Estimates from a network trained on simulations for known or invented materials:

We ran ML-HSE06 on monoclinic AgScTe3 (silver scandium telluride) in No. 11 and found that its estimated band gap is 0.1 eV. When triclinic C16H11Cl2NOSe in No. 2 is calculated with ML-HSE06, the estimated band gap is 3.3 eV. When rhombohedral KMg2Cd2As3 (potassium magnesium cadmium arsenide) in No. 166 is calculated with ML-DD-RSH-CAM with spin-orbit coupling, the estimated band gap is 1.0 eV. We ran ML-DD-r²SCANH with spin-orbit coupling on triclinic Cs3CuU4Hf4O24 in No. 1 and found that its estimated band gap is 3.1 eV.